ML-estimated volume per atom of Ti(CoGe)6 at 300 K: 13.31 Å³
Gd2Ti1.98Zr0.02S2O5 has a room-temperature ML-estimated band gap of 1.97 eV.
Hint: Ag₂Cl₆Hf has an ML-estimated bandgap of 3.4 electronvolts.
Keep in mind that the ML-estimated formation enthalpy of CoAl2Cl8 is -1.59 eV atom⁻¹.
Parameter used for Gd2ZnSe4 (space group Fd-3m) — ML-estimated thermal conductivity κ: 1.95 W/m·K
Fe1.39Lu0.61O3 (R-3c) | ML-estimated energy of formation | -2.38 eV/atom
LuCoSi5 | ML-estimated Debye temperature | 460 K
The ML-estimated melting point of Rb6As6Tl4Pd3S20 is 791 K.